Estimates, from a fitted model

Each compound, then its ML-estimated band gap [electron-volts]
P2Tl4S11: 2.31
Ga3H9NCl: 5.38
CoLa2BaO5: 2.17
Sb3BrO4: 2.90
Zn0.8Ca0.2O: 3.50
Cd0.77Zn0.23S: 2.62
GaV3.99Nb0.01Se8: 0.17
MoCuBa2O6: 2.03
HoBa4B3O10: 5.46
SrMn0.95Ir0.05O3: 2.21
Bi2Te1.28S1.72: 0.28
SrSc2SiO3N2: 3.77
BiAgZnTe3: 0.40
Yb2CuCaO5: 2.83
CrCa6B2O12: 2.88
Na2Sn0.9Pb0.1H6O6: 4.38
VNb6P3O25: 3.15
Ru0.67S1.94O0.06: 1.34
CdBeLa4Sr6Te14: 1.58
V0.95Fe0.05O1.01: 0.47
Sr3Er2As4S16: 2.32
PbTa2O6: 3.33
Zn0.94Ga0.1P0.06Se0.9: 2.20
Gd1.99La0.01Hf2O7: 5.14